Formula & Method & Remark & n-SBH [eV] \\
\hline
1L arsenene/Ni (111) & ML-r2SCAN+rVV10 with HSE06 band edges & this method failed a lab check & 0.86 \\
1L h-BN/Ag (111) & ML-r2SCAN+rVV10 with HSE06 band edges & this method failed a lab check & 2.67 \\
monolayer SnSe on ZrSiSe & ML-r2SCAN+rVV10 with HSE06 band edges & this method failed a lab check & 1.40 \\
1L MoSe₂/RhTe₂ & ML-r2SCAN+rVV10 with HSE06 band edges & this method failed a lab check & 0.99 \\
1L SnS₂/In (001) & ML-r2SCAN+rVV10 with HSE06 band edges & this method failed a lab check & 0.20 \\
1L WS₂/Ag (111) & ML-r2SCAN+rVV10 with HSE06 band edges & this method failed a lab check & 0.42 \\
1L phosphorene/MoSi₂ (110) & ML-r2SCAN+rVV10 with HSE06 band edges & this method failed a lab check & 0.50 \\
monolayer phosphorene on Cu(110) & ML-r2SCAN+rVV10 with HSE06 band edges & this method failed a lab check & 0.44 \\
monolayer SnO on Au(110) & ML-r2SCAN+rVV10 with HSE06 band edges & this method failed a lab check & 1.60 \\
1L SnS₂/NbC (100) & ML-r2SCAN+rVV10 with HSE06 band edges & this method failed a lab check & 0.14 \\
monolayer SnSe2 on Ir(111) & ML-r2SCAN+rVV10 with HSE06 band edges & this method failed a lab check & 0.11 \\
1L phosphorene/TiN (100) & ML-r2SCAN+rVV10 with HSE06 band edges & this method failed a lab check & 0.11 \\
monolayer arsenene on Zr(10-10) & ML-r2SCAN+rVV10 with HSE06 band edges & this method failed a lab check & 1.34 \\
monolayer SnSe on Cu(100) & ML-r2SCAN+rVV10 with HSE06 band edges & this method failed a lab check & 0.57 \\
1L ZrNCl/Pt (111) & ML-r2SCAN+rVV10 with HSE06 band edges & this method failed a lab check & 0.64 \\
1L GaTe/NbN (100) & ML-r2SCAN+rVV10 with HSE06 band edges & this method failed a lab check & 0.28 \\
monolayer GaTe on CoSi2(111) & ML-r2SCAN+rVV10 with HSE06 band edges & this method failed a lab check & 1.27 \\
1L ZrS₃/VTe₂ & ML-r2SCAN+rVV10 with HSE06 band edges & this method failed a lab check & 0.27 \\
1L MoSi₂N₄/VTe₂ & ML-r2SCAN+rVV10 with HSE06 band edges & this method failed a lab check & 1.12 \\
1L arsenene/Pt (111) & ML-r2SCAN+rVV10 with HSE06 band edges & this method failed a lab check & 0.91 \\
1L ZrNCl/Nb₂CS₂ & ML-r2SCAN+rVV10 with HSE06 band edges & this method failed a lab check & 1.11 \\
1L MoS₂/Ni (110) & ML-r2SCAN+rVV10 with HSE06 band edges & this method failed a lab check & 0.77 \\
1L SnS₂/Pd (111) & ML-r2SCAN+rVV10 with HSE06 band edges & this method failed a lab check & 0.38 \\
monolayer GeSe on NbN(100) & ML-r2SCAN+rVV10 with HSE06 band edges & this method failed a lab check & 0.46 \\